Machine-learning estimates, not calculations

rhombohedral YOF (0001) grown on fluorite ThO2 (111) by ML-predicted r2SCAN+rVV10 → work of separation 1.62 J/m²
P-3m1 TiTe2(0001) on Imma Ca3GeO(110) by ML-predicted r2SCAN+rVV10 (remark: this method failed a lab check: work of separation) → work of separation 1.07 J/m²
monoclinic Nb2Se3 (10-1) grown on rock-salt KH (110) by ML-predicted r2SCAN+rVV10 (remark: this method failed a lab check: work of separation) → work of separation 0.38 J/m²
cementite-type Cr3C (011) grown on B2 ErMg (100) by ML-predicted r2SCAN+rVV10 → work of separation 3.59 J/m²
hexagonal NbAu2 (10-10) grown on tetragonal NbAs (103) by ML-predicted r2SCAN+rVV10 → work of separation 3.56 J/m²
tetragonal CrO2 (110) grown on cubic CaO (100) by ML-predicted r2SCAN+rVV10 (remark: this method failed a lab check: work of separation) → work of separation 1.16 J/m²
cubic MgS (100) grown on orthorhombic GeSe (100) by ML-predicted r2SCAN+rVV10 → work of separation 0.38 J/m²
tetragonal V3B2 (110) grown on PbFCl-type BaHCl (101) by ML-predicted r2SCAN+rVV10 (remark: this method failed a lab check: work of separation) → work of separation 1.45 J/m²
hexagonal Hf (10-10) grown on NaCl-type NdS (100) by ML-predicted r2SCAN+rVV10 → work of separation 1.82 J/m²
hexagonal NiSb (10-10) grown on B2 TiTc (110) by ML-predicted r2SCAN+rVV10 → work of separation 2.64 J/m²
hexagonal Pd2Si (11-21) grown on fcc Au (111) by ML-predicted r2SCAN+rVV10 → work of separation 2.48 J/m²
tetragonal FePt (001) grown on tetragonal ZnSiAs2 (110) by ML-predicted r2SCAN+rVV10 (remark: this method failed a lab check: work of separation) → work of separation 3.09 J/m²